Machine-learning estimates, not calculations

{"compound": "GaN (gallium nitride)", "system": "niobium hopping between interstitial positions, q = +3", "method": "estimated HSE06", "migration barrier [eV]": 1.69}
{"compound": "tetragonal ZrO2", "space_group": "P4_2/nmc", "system": "gallium hopping between interstitial positions, q = +1", "method": "surrogate r2SCAN", "migration barrier [eV]": 1.65}
{"compound": "3C-SiC", "space_group": "F-43m", "system": "magnesium hopping between interstitial positions, q = 0", "method": "estimated HSE06", "migration barrier [eV]": 2}